Estimates from a network trained on simulations for possibly hypothetical materials (not first-principles results).

When the NiAs2/GaN(000-1) interface is calculated with ML-r2SCAN, the energy per unit interface area is 1.78 J/m^2.
When Ga at infinite dilution in fcc Pt is calculated with ML-r2SCAN, the impurity solution energy relative to its pure element is -1.84 eV.
When a vacant Cd site (Va_Cd) in Bi2CdO4 (P2/c) (at the chemical potential limit most favorable to the defect) is calculated with ML-r2SCAN with HSE06 band edges (remark: further charges may be stable), the E_form (EF at midgap) is 1.77 eV.
We ran ML-r2SCAN with HSE06's shift on Ga0.39Sn0.35Hf0.26Ox glass (remark: a learned potential made the glass; this method failed a lab check) and found that its predicted Eg (Tauc) is 3.38 eV.
We ran ML-r2SCAN+rVV10 with HSE06 band edges on a HfSiS(001) contact on Cs2ZrCl6(100), lattice match 4 (remark: this method failed a lab check) and found that its Schottky barrier to the conduction band is 2.59 eV.
We ran ML-r2SCAN on the ScNi/ZnSe(001) interface and found that its energy per unit interface area is -0.70 J/m^2.
When C38H34N6 (P-1) is calculated with ML-r2SCAN and r2SCAN+rVV10, the static dielectric constant ε0 is 3.88.
We ran ML-r2SCAN on the (201) surface of SrIrGe (P213) and found that its work function Φ is 3.47 eV.
We ran ML-r2SCAN on a pair of Ge_Ir and Ir_Ge antisite defects in Sc4Ir7Ge6 (Im-3m) (charge: 0) and found that its total energy change on exchanging the positions of two nearby atoms is 2.46 eV.
When Mo15S19 (10-10) (P6_3/m) is calculated with ML-r2SCAN, the r²SCAN adsorption energy of S is -0.19 eV.
When interstitial O in Li5NbO5 (C2/m) is calculated with ML-r2SCAN with HSE06 band edges (remark: further charges may be stable), the donor level (+/0) above Ev is 1.15 eV.
We ran ML-r2SCAN on Ca2PbO4 (C2/m) (remark: without LO-TO splitting) and found that its highest phonon wavenumber at q = 0 (without LO–TO splitting) is 580 cm⁻¹.
We ran ML-r2SCAN on Zr6Ge5 (Ibam) and found that its shear modulus is 79 GPa.
We ran ML-r2SCAN+rVV10 on Sn0.72Ga0.2Hf0.08Ox glass (remark: a learned potential made the glass) and found that its E-modulus is 132 GPa.
We ran ML-r2SCAN on ZnIn2Te4 (111) (P-42m) (from the bulk band edges) and found that its IP is 5.52 eV.
When the AlF3(11−20)–RuAl(110) interface is calculated with ML-r2SCAN+rVV10 (remark: this method failed a lab check), the ideal work of separation is 0.35 J/m^2.